Approximate values from a learned model for possibly hypothetical materials

ML-r2SCAN gives a neutral germanium-site vacancy in orthorhombic Y₂CoNiGe₄ (Amm2) (germanium chemical potential at its upper limit) a defect formation energy of 1.34 eV.

ML-r2SCAN gives a neutral oxygen-site vacancy in monoclinic Li₇NdY₃NbO₁₂ (P2₁/c) (oxygen chemical potential at its upper limit) a defect formation energy of 6.71 eV.

ML-r²SCAN+rVV10 gives a neutral chlorine-site vacancy in orthorhombic KHf₆FeCl₁₄ (Cmce) (chlorine chemical potential at its upper limit) a defect formation energy of 4.33 eV.

ML-r²SCAN+rVV10 gives a neutral silver-site vacancy in monoclinic AgGaSeTe (Cc) (silver chemical potential at its upper limit) a defect formation energy of 0.36 eV.

ML-r2SCAN gives a neutral oxygen-site vacancy in cubic RuV(TiO₃)₂ (Pm-3) (oxygen chemical potential at its upper limit) a defect formation energy of 4.89 eV.

ML-r2SCAN gives a neutral selenium-site vacancy in rhombohedral Ni₄Sb₃Se₅ (R3) (selenium chemical potential at its upper limit) a defect formation energy of 1.80 eV.

ML-r2SCAN predicts that a neutral iridium-site vacancy in orthorhombic Co₅Ir (Pnma) (iridium chemical potential at its upper limit) has a defect formation energy of 1.70 eV.

ML-r2SCAN predicts that a neutral silicon-site vacancy in trigonal silica (P3₁21) (silicon chemical potential at its upper limit) has a defect formation energy of 15.17 eV.

ML-r2SCAN predicts that a neutral oxygen-site vacancy in monoclinic ZnAl₂SnO₆ (Pc) (oxygen chemical potential at its upper limit) has a defect formation energy of 4.78 eV.

ML-r2SCAN predicts that a neutral iron-site vacancy in monoclinic Fe₂Ni₂Pd₃ (C2/m) (iron chemical potential at its upper limit) has a defect formation energy of 1.49 eV.

ML-r2SCAN gives a neutral magnesium-site vacancy in triclinic Mg₅Ti₂N₆ (P-1) (magnesium chemical potential at its upper limit) a defect formation energy of 4.84 eV.

ML-r2SCAN gives a neutral manganese-site vacancy in tetragonal VMnRh₂ (P4/mmm) (manganese chemical potential at its upper limit) a defect formation energy of 2.41 eV.

ML-r2SCAN predicts that a neutral palladium-site vacancy in tetragonal HfPd₆In (P4/mmm) (palladium chemical potential at its upper limit) has a defect formation energy of 1.54 eV.

ML-r2SCAN predicts that a neutral oxygen-site vacancy in orthorhombic potassium metagermanate (Cmc2₁) (oxygen chemical potential at its upper limit) has a defect formation energy of 3.59 eV.

ML-r2SCAN gives a neutral barium-site vacancy in orthorhombic BaZr₃NbO₄ (Ama2) (barium chemical potential at its upper limit) a defect formation energy of 2.55 eV.

ML-HSE06 predicts that a neutral zinc-site vacancy in tetragonal zinc thiogallate (I-4) (zinc chemical potential at its upper limit) has a defect formation energy of 4.28 eV.